Surrogate-model predictions (not calculations)

[ML-r2SCAN with HSE06's shift] a-PbO–ZrO2–BaO (61 mol% PbO, 35 mol% ZrO2, 4 mol% BaO) (remark: a learned potential made the glass; this method failed a lab check): predicted E_Tauc = 2.90 eV
[ML-r2SCAN with HSE06's shift] a-Bi2O3-Al2O3 (molar ratio 51:49) (remark: a learned potential made the glass; this method failed a lab check): predicted E_Tauc = 3.55 eV
[ML-r2SCAN with HSE06's shift] a-Ga0.77La0.23O0.31N0.79 (remark: a learned potential made the glass; this method failed a lab check): predicted E_Tauc = 2.82 eV
[ML-r2SCAN with HSE06's shift] amorphous Ta72Ga16Sb12 oxide (remark: a learned potential made the glass; this method failed a lab check): predicted E_Tauc = 4.63 eV
[ML-r2SCAN with HSE06's shift] a-As74Ge18S8 (remark: a learned potential made the glass; this method failed a lab check): predicted E_Tauc = 0.80 eV
[ML-r2SCAN with HSE06's shift] a-SiO2–Al2O3–GeO2 (67.5 mol% SiO2, 18.3 mol% Al2O3, 14.2 mol% GeO2) (remark: a learned potential made the glass; this method failed a lab check): predicted E_Tauc = 5.63 eV
[ML-r2SCAN with HSE06's shift] a-Al2O3-SiO2 (molar ratio 72.4:27.6) (remark: a learned potential made the glass; this method failed a lab check): predicted E_Tauc = 5.76 eV
[ML-r2SCAN with HSE06's shift] a-TeO2-SiO2 (molar ratio 65:35) (remark: a learned potential made the glass; this method failed a lab check): predicted E_Tauc = 3.70 eV
[ML-r2SCAN with HSE06's shift] a-Y2O3-HfO2-Al2O3 (molar ratio 70.3:19.8:9.9) (remark: a learned potential made the glass; this method failed a lab check): predicted E_Tauc = 5.40 eV
[ML-r2SCAN with HSE06's shift] a-Nb2O5-TiO2 (molar ratio 90.5:9.5) (remark: a learned potential made the glass; this method failed a lab check): predicted E_Tauc = 4.13 eV
[ML-r2SCAN with HSE06's shift] a-Se58Sb21S15As6 (remark: a learned potential made the glass; this method failed a lab check): predicted E_Tauc = 1.34 eV
[ML-r2SCAN with HSE06's shift] a-Ti36Te35Ge23As6 (remark: a learned potential made the glass; this method failed a lab check): predicted E_Tauc = 1.52 eV
[ML-r2SCAN with HSE06's shift] amorphous Mg70Hf20Zr10 oxide (remark: a learned potential made the glass; this method failed a lab check): predicted E_Tauc = 5.27 eV
[ML-r2SCAN with HSE06's shift] a-Si53Te47 (remark: a learned potential made the glass; this method failed a lab check): predicted E_Tauc = 1.11 eV
[ML-r2SCAN with HSE06's shift] amorphous Hf53P47 oxide (remark: a learned potential made the glass; this method failed a lab check): predicted E_Tauc = 6.18 eV
[ML-r2SCAN with HSE06's shift] amorphous Ta86Ni14 oxide (remark: a learned potential made the glass; this method failed a lab check): predicted E_Tauc = 4.59 eV
[ML-r2SCAN with HSE06's shift] a-Se57Ga39S4 (remark: a learned potential made the glass; this method failed a lab check): predicted E_Tauc = 1.81 eV
[ML-r2SCAN with HSE06's shift] amorphous Si66Y20La14 oxide (remark: a learned potential made the glass; this method failed a lab check): predicted E_Tauc = 6.54 eV
[ML-r2SCAN with HSE06's shift] a-Sb37Se28Ge20Ga15 (remark: a learned potential made the glass; this method failed a lab check): predicted E_Tauc = 0.39 eV
[ML-r2SCAN with HSE06's shift] amorphous La52Zr21Sr17Ti10 oxide (remark: a learned potential made the glass; this method failed a lab check): predicted E_Tauc = 4.78 eV
[ML-r2SCAN with HSE06's shift] amorphous Zr27Ca26Hf25Se22 oxide (remark: a learned potential made the glass; this method failed a lab check): predicted E_Tauc = 4.72 eV
[ML-r2SCAN with HSE06's shift] amorphous Sb64Ge17Se8S11 (remark: a learned potential made the glass; this method failed a lab check): predicted E_Tauc = 0.27 eV
[ML-r2SCAN with HSE06's shift] amorphous Ti28Sb25S47 (remark: a learned potential made the glass; this method failed a lab check): predicted E_Tauc = 1.51 eV
[ML-r2SCAN with HSE06's shift] amorphous B51Si39Ba10 oxynitride with 50% N (remark: a learned potential made the glass; this method failed a lab check): predicted E_Tauc = 4.80 eV